Ni(001)/W-terminated CuAl2-type W2B(001) stack / ML-r²SCAN+rVV10 (remark: this method failed a lab check) / work of separation: 5.75 J/m²
amorphous Mg0.54Zn0.46O / ML-r²SCAN+rVV10 (remark: a learned potential made the glass) / formation energy: -2.20 eV/atom
YbSc4Ag3Pt3 (P-3m1, no. 164) / ML-r2SCAN / plasma frequency: 2.97 eV
P4/nmm LaCuOSe(102) on R-3c Ga2O3(10-11), fit 4 / ML-r²SCAN+rVV10 with HSE06 band edges / valence offset (film less substrate): 3.54 eV